ML estimates for materials that may not exist (not calculations):

crystalline Sc3Hf on amorphous HfO2 by ML-r²SCAN (remark: a learned potential made the glass; this method failed a lab check) -> effective work function 3.44 eV
crystalline Sr3Re/amorphous Al2O3 by ML-r²SCAN (remark: a learned potential made the glass; this method failed a lab check) -> effective work function 3.16 eV
crystalline W3Zr on amorphous HfO2 by ML-r²SCAN (remark: a learned potential made the glass; this method failed a lab check) -> effective work function 3.72 eV
Pt3Ca/amorphous HfO2 by ML-r²SCAN (remark: a learned potential made the glass; this method failed a lab check) -> effective work function 4.04 eV
crystalline TaZrC2/amorphous Al2O3 by ML-r²SCAN (remark: a learned potential made the glass; this method failed a lab check) -> effective work function 3.80 eV
NbPd/amorphous ZrO2 by ML-r²SCAN (remark: a learned potential made the glass; this method failed a lab check) -> effective work function 4.13 eV
AuZr/amorphous SiO2 by ML-r²SCAN (remark: a learned potential made the glass; this method failed a lab check) -> effective work function 3.94 eV
crystalline CaCr/amorphous ZrO2, interfacial oxygen 7 nm⁻² by ML-r²SCAN (remark: a learned potential made the glass; this method failed a lab check) -> effective work function 3.53 eV